Q: What does ML-r2SCAN+rVV10 with HSE06 band edges give for Cmce Ga(001) on F-43m LiAlSi(110) (remark: this method failed a lab check)?
A: The barrier height Φ_Bn is 0.20 eV.

Q: What does ML-r2SCAN+rVV10 with HSE06 band edges give for Fm-3m Pt(111) on Pnma CsPbBr3(010), fit 2 (remark: this method failed a lab check)?
A: The barrier height Φ_Bn is 1.27 eV.

Q: What does ML-r2SCAN+rVV10 with HSE06 band edges give for HfMo2 (100) [Fd-3m] deposited on CdCl2 (0001) [R-3m] (remark: this method failed a lab check)?
A: The barrier height Φ_Bn is 0.44 eV.

Task: estimate the ML-r2SCAN+rVV10 with HSE06 band edges result for I4/mcm Nb5Si3(110) on I4/mmm La2O2Te(103) (remark: this method failed a lab check).
Answer: barrier height Φ_Bn 0.86 eV

Q: What does ML-r2SCAN+rVV10 with HSE06 band edges give for Cu3Sn (100) [Pmmn] deposited on CaCrO4 (100) [I4_1/amd] (remark: this method failed a lab check)?
A: The barrier height Φ_Bn is 0.26 eV.

Q: What does ML-r2SCAN+rVV10 with HSE06 band edges give for R-3m Bi3Se4(0001) on Fm-3m BaF2(111), fit 2 (remark: this method failed a lab check)?
A: The barrier height Φ_Bn is 4.44 eV.

Task: estimate the ML-r2SCAN+rVV10 with HSE06 band edges result for CoGe2 (110) [Cmce] deposited on ScAlN2 (010) [Pmc2_1] [wurtzite (10-10)] (remark: this method failed a lab check).
Answer: barrier height Φ_Bn 2.07 eV

Task: estimate the ML-r2SCAN+rVV10 with HSE06 band edges result for Pt (100) [Fm-3m] deposited on BiAlO3 (11-20) [R3c] (remark: this method failed a lab check).
Answer: barrier height Φ_Bn 1.56 eV

Q: What does ML-r2SCAN+rVV10 with HSE06 band edges give for TiAl (110) [P4/mmm] deposited on Cu2GeS3 (010) [Cc] (remark: this method failed a lab check)?
A: The barrier height Φ_Bn is 0.34 eV.

Task: estimate the ML-r2SCAN+rVV10 with HSE06 band edges result for PtCoO2 (01-12) [R-3m] deposited on CaMg2N2 (0001) [P-3m1] (remark: this method failed a lab check).
Answer: barrier height Φ_Bn 2.62 eV

Q: What does ML-r2SCAN+rVV10 with HSE06 band edges give for Pm-3m ScPt3(111) on P42/mnm TiO2(101) (remark: this method failed a lab check)?
A: The barrier height Φ_Bn is 0.68 eV.

Q: What does ML-r2SCAN+rVV10 with HSE06 band edges give for VB (010) [Cmcm] deposited on CuGaTe2 (110) [I-42d] (remark: this method failed a lab check)?
A: The barrier height Φ_Bn is 0.72 eV.

Q: What does ML-r2SCAN+rVV10 with HSE06 band edges give for TiN (100) [Fm-3m] deposited on Sr2GeSe4 (100) [Ama2] (remark: this method failed a lab check)?
A: The barrier height Φ_Bn is 0.43 eV.

Q: What does ML-r2SCAN+rVV10 with HSE06 band edges give for NdZn (110) [Pm-3m] deposited on ScF3 (110) [Pm-3m] (remark: this method failed a lab check; 4f levels left out)?
A: The barrier height Φ_Bn is 1.38 eV.

Q: What does ML-r2SCAN+rVV10 with HSE06 band edges give for Pt (111) [Fm-3m] deposited on FeS2 (100) [Pa-3] (remark: this method failed a lab check)?
A: The barrier height Φ_Bn is 0.57 eV.

Task: estimate the ML-r2SCAN+rVV10 with HSE06 band edges result for Fd-3m ScNi2(100) on P-1 In4Sn3O12(001) (remark: this method failed a lab check).
Answer: barrier height Φ_Bn -0.68 eV

Task: estimate the ML-r2SCAN+rVV10 with HSE06 band edges result for Fm-3m Al(100) on R-3c LaAlO3(01-12) (remark: this method failed a lab check).
Answer: barrier height Φ_Bn 1.88 eV

Q: What does ML-r2SCAN+rVV10 with HSE06 band edges give for Ta2Se (001) [P4/nmm] deposited on Tl2O (0001) [R-3m] (remark: this method failed a lab check)?
A: The barrier height Φ_Bn is -0.24 eV.

Task: estimate the ML-r2SCAN+rVV10 with HSE06 band edges result for PdCoO2 (01-12) [R-3m] deposited on BaSnO3 (110) [Pm-3m], fit 2 (remark: this method failed a lab check).
Answer: barrier height Φ_Bn -0.31 eV

Task: estimate the ML-r2SCAN+rVV10 with HSE06 band edges result for NbPd3 (001) [I4/mmm] deposited on SrZn2As2 (10-11) [P-3m1] (remark: this method failed a lab check).
Answer: barrier height Φ_Bn 0.42 eV

Task: estimate the ML-r2SCAN+rVV10 with HSE06 band edges result for PdTe (10-10) [P6_3/mmc] deposited on GaP (100) [F-43m] (remark: this method failed a lab check).
Answer: barrier height Φ_Bn 1.44 eV

Q: What does ML-r2SCAN+rVV10 with HSE06 band edges give for LiPd (0001) [P-6m2] deposited on CdSe (10-10) [P6_3mc] (remark: this method failed a lab check)?
A: The barrier height Φ_Bn is -0.13 eV.

Task: estimate the ML-r2SCAN+rVV10 with HSE06 band edges result for Na (110) [Im-3m] deposited on RbTbS2 (10-14) [R-3m] (remark: this method failed a lab check; 4f levels left out).
Answer: barrier height Φ_Bn 0.27 eV

Task: estimate the ML-r2SCAN+rVV10 with HSE06 band edges result for NiSi2 (110) [Fm-3m] deposited on LiOH (001) [P4/nmm] (remark: this method failed a lab check).
Answer: barrier height Φ_Bn 4.37 eV

Task: estimate the ML-r2SCAN+rVV10 with HSE06 band edges result for P4/mmm CuAu(110) on Pm-3m LaAlO3(110) (remark: this method failed a lab check).
Answer: barrier height Φ_Bn 1.44 eV

Q: What does ML-r2SCAN+rVV10 with HSE06 band edges give for P63/mmc Pt2B(0001) on Pbca ZnSb(010) (remark: this method failed a lab check)?
A: The barrier height Φ_Bn is 0.63 eV.

Q: What does ML-r2SCAN+rVV10 with HSE06 band edges give for TiAl (101) [P4/mmm] deposited on SnO2 (100) [P4_2/mnm] (remark: this method failed a lab check)?
A: The barrier height Φ_Bn is -0.59 eV.

Task: estimate the ML-r2SCAN+rVV10 with HSE06 band edges result for C2/m CoGe(001) on Fm-3m RbI(100) (remark: this method failed a lab check).
Answer: barrier height Φ_Bn 1.65 eV

Q: What does ML-r2SCAN+rVV10 with HSE06 band edges give for P-3m1 Sc2C(10-10) on F-43m GaP(100) (remark: this method failed a lab check)?
A: The barrier height Φ_Bn is 1.19 eV.

Task: estimate the ML-r2SCAN+rVV10 with HSE06 band edges result for I4/m Nb5Se4(100) on Cmc21 Zn2PN3(100) (remark: this method failed a lab check).
Answer: barrier height Φ_Bn 2.49 eV

Q: What does ML-r2SCAN+rVV10 with HSE06 band edges give for I4/mcm Mo2B(001) on I41/amd ZrSiO4(110) (remark: this method failed a lab check)?
A: The barrier height Φ_Bn is 1.69 eV.

Q: What does ML-r2SCAN+rVV10 with HSE06 band edges give for Pm-3m FeRh(110) on P63/mmc MoS2(0001) (remark: this method failed a lab check)?
A: The barrier height Φ_Bn is 0.61 eV.